Rh(001)/MgF2(100) stack by ML-r2SCAN+rVV10 with HSE06 band edges => electron injection barrier 3.22 eV
GeMo12Te3 (Pmmm), (001) face by ML-RPBE => DFT (RPBE) adsorption energy for N* -0.97 eV
KNdO2 (P-1) by ML-r2SCAN meta-GGA (remark: without LO-TO splitting) => maximum zone-center phonon frequency (no LO-TO splitting) 475 cm⁻¹
CHf (Im-3m) by ML-r2SCAN meta-GGA (remark: without LO-TO splitting) => maximum zone-center phonon frequency (no LO-TO splitting) 372 cm⁻¹
CuRhO2 (R-3m), B on O's site by ML-r2SCAN with HSE06 band edges (remark: further charges may be stable) => (0/-1) CTL above the VBM 1.14 eV
BiInO3/BaZrO3 heterojunction, pseudomorphic on BiInO3(001) by an ML model of a dielectric-dependent hybrid + SOC (remark: this method failed a lab check) => CBO (BaZrO3 − BiInO3) 0.86 eV
Pm-3m NdHg(100) on P-43m Cu3TaSe4(100) by ML-r2SCAN+rVV10 with HSE06 band edges (remark: this method failed a lab check; 4f levels left out) => electron injection barrier 0.79 eV
In(TeO3)F (P21/c) by ML-r2SCAN+rVV10 => electron effective mass m* 1.28 m_e
Ga2AsP(110)/ZrAl3 interface by ML-r2SCAN meta-GGA => interfacial energy 0.96 J/m^2
a-NbYHfScOx (Nb:Y:Hf:Sc = 49:22:17:12) by ML-r2SCAN+rVV10 (remark: a learned potential made the glass) => mass density 5.54 g/cm3
CdCa3O4 (Cmmm), La on Ca's site by ML-r2SCAN with HSE06 band edges (remark: further charges may be stable) => (+1/0) CTL above the VBM 4.24 eV
Co2Pt2Rh (P4/mmm) by ML-r2SCAN meta-GGA (remark: without LO-TO splitting) => maximum zone-center phonon frequency (no LO-TO splitting) 248 cm⁻¹
KSnAs(10-10) on MgB2(0001) by ML-r2SCAN+rVV10 (remark: this method failed a lab check) => separation work 1.57 J/m^2
S4CuGa (I422) by ML-r2SCAN meta-GGA => bulk modulus B0 62 GPa
NiSb2(010) on ZrN(100) by ML-r2SCAN+rVV10 (remark: this method failed a lab check) => separation work 1.45 J/m^2
monolayer α-In2Se3 (octahedral In down) on Sb(01-12) by ML-r2SCAN+rVV10 => work of separation without relaxation 0.36 J/m^2
B9C2Nb4Pd2Pt (I4mm) by ML-r2SCAN meta-GGA => shear elastic modulus 139 GPa
CaS3Zr (Pnma), Cr replacing Zr by ML-DD-RSH-CAM (remark: further charges may be stable) => (+1/0) CTL above the VBM 0.13 eV
Cl4Cs2NaTl (P2/m) by ML-r2SCAN+rVV10 => predicted band gap 4.07 eV
CaS (Fm-3m), (110) face by ML-r2SCAN meta-GGA => surface energy 0.91 J/m^2
a-MgAlOx (Mg:Al = 57:43) by ML-r2SCAN+rVV10 (remark: a learned potential made the glass) => E_form -3.05 eV/atom
C3In2MnSc4 (P-3m1) by ML-r2SCAN meta-GGA => predicted band gap 0.00 eV
Mg15SnTe16 (I-43m) by ML-HSE06 hybrid DFT => predicted band gap 2.15 eV
Ag2CdSe2SnTe2 (C2), (100) face by ML-r2SCAN+rVV10 => surface energy 0.34 J/m^2